Machine-learning estimates, not calculations

* 3C-SiC, Fe on C's site next to a vacancy of Si: estimated HSE06 (remark: shallow levels aren't counted) (0/-1) level measured from the valence band maximum 1.71 eV
* theta-Al2O3 [C2/m], extra, interstitial F atom beside a Cu atom at an interstitial site: ML-predicted HSE06 (remark: shallow levels aren't counted) transition level above valence band (0/-2) 6.41 eV